Estimated by a model fitted to DFT

surrogate DFT-HSE06 run on monoclinic HfO2 (#14), migration of the N interstitial, monoclinic, +1 charge state finished: migration barrier = 2.57 eV
ML-predicted DFT-HSE06 run on 4H-CSi, missing C atom next to P replacing C (remark: shallow levels aren't counted) finished: (+1/+3) transition level above the valence band = 1.09 eV